# Learned estimates of DFT results for real and hypothetical materials (not first-principles results)

[ML-r2SCAN+rVV10] Sr2SnSe3 (No. 8), (010)-oriented surface: E_surf = 0.6 J/m2
[ML-r2SCAN meta-GGA] Lu6Te2As (P21/c), (11-1) surface: E_surf = 0.9 J/m2